These calculated values have been blurred a little, so none is exact.

In the approximate HSE description of a F–H defect pair (F_O–Hᵢ) in alpha-quartz O₂Si (No. 154) (remark: the host may rearrange around F_O(0)), the binding energy E_b (neutral pair from neutral constituents, > 0 is attractive) is about 4.19 eV.
We report the approximate HSE binding energy E_b (neutral pair from neutral constituents, > 0 is attractive) for a F–Hf defect pair (F_O–Hf_Al) in theta-Al₂O₃ (No. 12) as 1.27 eV.
For reference, the approximate r²SCAN upper-bound migration barrier for 3D percolation for Bi migration by the vacancy mechanism in SiC (P63mc, 4H, on Si's site, paired with a vacancy of Si, charge +1, unpaired electrons: 2) is about 6.93 eV.
At the approximate HSE level, the 2D migration barrier in the (0 0 1) plane for interstitial Zn (Znᵢ) diffusion in S₂W (No. 194, bulk 2H, 2+ charge state) is about 0.72 eV.
We consider HfNI on HfNCl (remark: this method failed a lab check: barrier for holes), for which the approximate r2SCAN+rVV10 with HSE06 band edges valence band lineup (HfNCl measured from HfNI) is about -2.57 eV.
Modelling the interface of CdTe₀.₀₆₂₅Se₀.₉₃₇₅ with MgSe, coherently strained to (001)-oriented ZnTe with approximate HSE06 + SOC, one finds that the conduction band lineup (MgSe measured from CdSe₀.₉₃₇₅Te₀.₀₆₂₅) is 1.44 eV.
This section concerns a Ca–S defect pair (Ca_Hf–S_O) in baddeleyite-type HfO₂ (remark: Ca_Hf–S_O(+4) may not be converged; the host may rearrange around Ca_Hf(0)), whose binding energy E_b (Ca_Hf× + S_O•••• ⇌ (Ca_Hf-S_O)••••, > 0 is attractive) in approximate r²SCAN is about 3.00 eV.
For a (10-14) grain boundary in Ru, second form, with O in hole 2 and C in hole 3 and C for its tight atom, approximate r²SCAN gives the grain boundary segregation energy per defect as -0.97 eV.
Turning to Al solute in hcp Co at 800 K, the approximate r²SCAN GB segregation free energy amounts to about -0.13 eV.
Applied to a Be–Ge defect pair (Be_Al–Ge_Al) in 2H-AlN, approximate HSE gives the binding energy E_b (E_F at the CBM, > 0 is attractive) as about -0.27 eV.
For a system consisting of a C–Mg defect pair (C_Si–Mg_Si) in 4H-CSi, the approximate r²SCAN ε(+/0) − E_v is about -0.3 eV.
Approximate HSE puts the binding energy E_b (neutral pair from neutral constituents, > 0 is attractive) for Al on Si's site next to Al on Si's site in ZrSiO4 (I41/amd) at about 0.4 eV.
In approximate HSE, the E_c − ε(3+/0) associated with a S–vacancy defect pair (S_O–V_Ga) in β-Ga₂O₃ (remark: S_O–v_Ga(+3) can rearrange into a lower defect; S_O–v_Ga can rearrange into a lower defect) is about 1.3 eV.
Property: lowest total energy found for defects 4.33 Å apart minus that of the nearest pair in the +1 charge state; system: a N–vacancy defect pair (N_O–V_O) in bixbyite In₂O₃ (No. 206); approximate r²SCAN value: about 0.47 eV.
At the approximate HSE level, the metastable E_c − ε(2-/3-) for a N–Sr defect pair (N_O–Sr_Hf) in HfO₄Zr (No. 7, ordered alloy) is about 3.98 eV.
Estimated n-SBH change for substitutional Ga on Si site 8 (7 Ti and 2 Si neighbors) in the film of the amorphous Ti₀.₅₀Si₀.₅₀/Si contact (sample 23) (approximate r2SCAN (VASP, relaxed)): about -0.10 eV.
